Surrogate-model predictions for real and hypothetical materials (not simulated directly)

With ML-r2SCAN+rVV10 with HSE06 band edges, we obtain for an Al(111) (Fm-3m) contact to B(11-20) (R-3m) (remark: this method failed a lab check) a hole injection barrier of 0.36 eV.
Calculations on P63/mmc Sr(10-11) on R3c Ag3AsS3(11-20) with ML-r2SCAN+rVV10 with HSE06 band edges (remark: this method failed a lab check) yield a hole injection barrier of 1.15 eV.
With ML-r2SCAN+rVV10 with HSE06 band edges, we obtain for a V3Sn(100) (Pm-3n) contact to Na2Te(111) (Fm-3m) (remark: this method failed a lab check) a hole injection barrier of 2.30 eV.
With ML-r2SCAN+rVV10 with HSE06 band edges, we obtain for a W5Si3(110) (I4/mcm) contact to GaN(100) (F-43m) (remark: this method failed a lab check) a hole injection barrier of 2.08 eV.
Calculations on P4/mbm Mo3B2(110) on Fm-3m NaF(100) with ML-r2SCAN+rVV10 with HSE06 band edges (remark: this method failed a lab check) yield a hole injection barrier of 6.09 eV.
With ML-r2SCAN+rVV10 with HSE06 band edges, we obtain for Fm-3m Ag(110) on P2/c YTaO4(001), fit 4 (remark: this method failed a lab check) a hole injection barrier of 4.76 eV.
With ML-r2SCAN+rVV10 with HSE06 band edges, we obtain for a ScSi(111) (Cmcm) contact to Sr2B2O5(001) (P2_1/c) (remark: this method failed a lab check) a hole injection barrier of 4.64 eV.
Calculations on a MgAu(100) (Pm-3m) contact to Zn2V2O7(111) (C2/m) with ML-r2SCAN+rVV10 with HSE06 band edges (remark: this method failed a lab check) yield a hole injection barrier of 3.17 eV.
Calculations on P63/mmc PtSn(10-10) on Pm-3m BaZrO3(100) with ML-r2SCAN+rVV10 with HSE06 band edges (remark: this method failed a lab check) yield a hole injection barrier of 3.33 eV.
With ML-r2SCAN+rVV10 with HSE06 band edges, we obtain for a Nb2C(011) (Pnma) contact to Na3Sb(0001) (P6_3/mmc) (remark: this method failed a lab check) a hole injection barrier of 1.34 eV.
Calculations on a TaC(100) (Fm-3m) contact to SrCO3(101) (Pnma) with ML-r2SCAN+rVV10 with HSE06 band edges (remark: this method failed a lab check) yield a hole injection barrier of 4.59 eV.
With ML-r2SCAN+rVV10 with HSE06 band edges, we obtain for a NbGe2(0001) (P6_222) contact to Xe(111) (Fm-3m) (remark: this method failed a lab check) a hole injection barrier of 4.17 eV.